# Machine-learning estimates for real and hypothetical materials (not simulated directly)

We ran ML-HSE06 + SOC on the InxGa1−xAs (x = 0.75)/InxGa1−xP (x = 0.8125) interface grown on In0.375Ga0.625As(001) (remark: this method failed a lab check) and found that its electron barrier from the first layer into the second is 0.5 eV.